A fitted model's guesses for known or invented materials

Formula  Functional  Remark  ΦBn [eV]
1L-BiOI on a 1T-TaS2 electrode  ML-r2SCAN+rVV10 with HSE06 band edges  this method failed a lab check  0.45
1L-MoS2 on a Zn(100) electrode  ML-r2SCAN+rVV10 with HSE06 band edges  this method failed a lab check  0.46
monolayer MoSSe (Se side down) on Au(111)  ML-r2SCAN+rVV10 with HSE06 band edges  this method failed a lab check  0.92
1L-BiOI on a TiC(100) electrode  ML-r2SCAN+rVV10 with HSE06 band edges  this method failed a lab check  -0.18